Rough figures, taken from calculations and perturbed at random.

Approximate HSE06 ΔEm for migration in the (0 0 1) plane for P hopping between interstitial positions in GaN (gallium(III) nitride) (+3 charge state): 1.31 eV.
The grain-boundary segregation free energy ΔG_seg for Sc solute in Au at 750 K, according to approximate r2SCAN, is about -0.5 eV.
In the case of v(Ir)-mediated Zn(Ir) diffusion in Ir (iridium), the activation energy of diffusion from approximate r2SCAN is about 4.1 eV.
Here the E_bind of the vacancy-impurity complex (attractive if > 0) for Pd migration by the vacancy mechanism in Nb (Im-3m, bcc, on Nb's site, paired with a vacancy of Nb) is given by approximate r2SCAN as 0.22 eV.
In the case of substitutional N on the As site at the In0.5Al0.5As/In0.5Ga0.5As(001) interface (at a coverage of 1.44 × 10¹⁴ atoms cm⁻²), the relative energy (As site in the 2nd atomic layer of In0.5Al0.5As vs. main interface site) from approximate HSE06 is about 0.02 eV.
The approximate r2SCAN functional places the E_bind of the vacancy-impurity complex (attractive if > 0) for v(Ti)-mediated Pd(Ti) diffusion in Ti (titanium) (P63/mmc, hcp) at 0.1 eV.
With the approximate r2SCAN (Ansatz, on a learned potential's structure, mesh ang: 32) functional, the segregation energy normalised per defect for a (21-30) GB in Ru with O inserted in interstice 1 works out to -2.24 eV.
The approximate r2SCAN E(2−/−) - E_VBM for a S-vacancy complex (v(C)–S(C)) in C (carbon) (Fd-3m) is about 3.9 eV.
For substitutional As on Si site 11, coordinated by 4 Ti and 3 Si, on the film side of the interface between Si and amorphous Ti0.50Si0.50 (wide sample 5), approximate HSE06 (VASP, unrelaxed) gives the E_seg (bulk → site) as -0.6 eV.
In the approximate r2SCAN+rVV10 with HSE06 band edges description of HfS3 on WSi2N4 (remark: this method failed a lab check: barrier for holes), the valence band lineup (WSi2N4 measured from HfS3) is 0.59 eV.
The approximate HSE06+SOC prediction for the valence band lineup (Si0.03125Ge0.96875 measured from Si0.96875Ge0.03125) of the Ge0.96875Si0.03125/Ge0.03125Si0.96875 heterojunction on a (001) Si0.25Ge0.75 substrate is 0.63 eV.
The approximate r2SCAN result for the impurity energy difference (Al0.5Ga0.5As bulk minus GaAs bulk) of an interstitial hydrogen atom at the interface of Al0.5Ga0.5As grown on (001)-oriented GaAs (at a coverage of 1.56 × 10¹⁴ atoms cm⁻²) is -0.2 eV.
Density functional theory with approximate HSE06 puts the metastable E(2−/−) - E_VBM for a native O interstitial (O(i)) in c-indium(III) oxide at about 2.07 eV.
[approximate r2SCAN] The ΔEm for migration in the (1 0 0) plane for Ni migration by the interstitial mechanism in ZrO2 (P21/c, monoclinic, charge +2) (remark: At the highest saddle the closed shell isn't the lowest electronic state; If the spin changes on the way, to 2 unpaired electrons, the barrier in r2SCAN could be as low as 3.06 eV; If the spin changes on the way, to 2 unpaired electrons, the barrier in HSE06 could be as low as 2.79 eV) is 3.9 eV.
Method: approximate HSE06; property: binding energy Eb (positive means attraction) for neutral defects; structure: C on O's site next to C on O's site in alpha-Al2O3 (R-3c) (remark: a level of C_O–C_O may be missing); value: 3.6 eV.
At the approximate HSE06 level, the metastable E(0/+) - E_VBM for the complex formed by a native O interstitial and Nb at the Hf position (O(i)–Nb(Hf)) in m-hafnia (remark: Nb_Hf–O_i(+1) is lower with its parts further apart) is 1.6 eV.
The table lists the approximate HSE06 binding energy Eb (positive means attraction) for Fermi level at the host's own trapped hole's level for the complex formed by Sr at the Zr position and Si at the Zr position (Sr(Zr)–Si(Zr)) in monoclinic zirconium dioxide (P21/c) (remark: the host may rearrange around Si_Zr–Sr_Zr(0); the host may rearrange around Sr_Zr(+2)) as about 1.04 eV.
